Machine-learning estimates, not calculations

hexagonal germania, F_{O}-Mg_{Ge} by estimated HSE06 hybrid DFT → binding energy of the complex (F_{O}^{+1} + Mg_{Ge}^{0} -> (F_{O}-Mg_{Ge})^{+1}, positive means attraction) 1.55 eV
cuprite copper(I) oxide, Ca_{Cu}-Cl_{O} by estimated HSE06 hybrid DFT → binding energy of the complex (neutral defects, positive means attraction) 1.69 eV
hexagonal silicon carbide (space group P63mc), migration of the La_{Si}–V_{Si} pair, 4H, q = -2 by ML-predicted r2SCAN meta-GGA → migration barrier 3.76 eV
w-aluminum nitride, As_{N}-S_{N} by ML-estimated HSE06 hybrid DFT → binding energy of the complex (As_{N}^{0} + S_{N}^{0} -> (As_{N}-S_{N})^{0}, positive means attraction) 0.08 eV
monoclinic hafnia, Ta_{Hf}-C_{i} by ML-HSE06 hybrid DFT (remark: shallow levels aren't counted) → (+3/+1) level relative to the valence band maximum 2.72 eV
cubic nickel (space group Fm-3m), migration of the As_{Ni}–V_{Ni} pair, fcc by ML-estimated r2SCAN meta-GGA → migration barrier 1.24 eV
hafnon (hafnium silicate), P_{Hf}-Sr_{Si} by ML-predicted HSE06 hybrid DFT (remark: shallow levels aren't counted) → (+2/+1) level relative to the valence band maximum 0.79 eV
theta-aluminum oxide, K_{Al}-N_{O} by surrogate HSE06 hybrid DFT → binding energy of the complex (neutral defects, positive means attraction) 2.2 eV
hexagonal tantalum nitride (space group P-6m2), migration of the Mo_{N}–V_{N} pair, WC-type by ML-r2SCAN meta-GGA → migration barrier 4.93 eV
ceria (cerium dioxide), Ga substituting for O neighboring the vanadium interstitial by ML-predicted HSE06 hybrid DFT → binding energy of the complex (Ga_{O}^{0} + vanadium_{i}^{+3} -> (Ga_{O}-vanadium_{i})^{+3}, positive means attraction) 0.94 eV
zinc-blende indium phosphide, F_{P}-N_{P} by ML-predicted HSE06 hybrid DFT → binding energy of the complex (F_{P}^{+1} + N_{P}^{0} -> (F_{P}-N_{P})^{+1}, positive means attraction) 0.31 eV
3C-gallium phosphide, Re_{Ga}-H_{i} by surrogate HSE06 hybrid DFT (remark: shallow levels aren't counted) → (+2/+1) level relative to the valence band maximum 0.14 eV
sphalerite zinc telluride, N_{Te}-Re_{Zn} by surrogate HSE06 hybrid DFT (remark: shallow levels aren't counted) → (0/-1) level's depth below the conduction band minimum 0.68 eV
rhombohedral perovskite LAO, Li_{Al}-S_{O} by ML-HSE06 hybrid DFT (remark: shallow levels aren't counted) → (0/-2) level relative to the valence band maximum 2.16 eV
rutile titanium dioxide (space group P42/mnm), C_{i}-Cu_{i} by ML-HSE06 hybrid DFT → binding energy of the complex (neutral defects, positive means attraction) 0.86 eV
diamond cubic silicon, Al_{Si}-N_{i} by ML-HSE06 hybrid DFT → binding energy of the complex (E_F at midgap, positive means attraction) 1.07 eV